# ML estimates for possibly hypothetical materials (not simulated directly)

* Mg5 O20 Pb6 Pt9 (Cmmm, No. 65): ML-r2SCAN shear modulus 48.9 GPa
* (100) Ca1 Hf2 S4 surface (P2/c, No. 13): ML-r2SCAN WF 2.09 eV
* film of olivine-type BeAl₂O₄(010) on rhombohedral RbHoO₂(101̄4): ML-r2SCAN+rVV10 with HSE06 band edges (remark: 4f levels left out) VBM of BeAl₂O₄ relative to RbHoO₂ -1.23 eV
* ZrPd2 (P6222): ML-r2SCAN, quasi-harmonic to first order r²SCAN orientation-averaged coefficient of linear thermal expansion at 300 K 11.1 10⁻⁶/K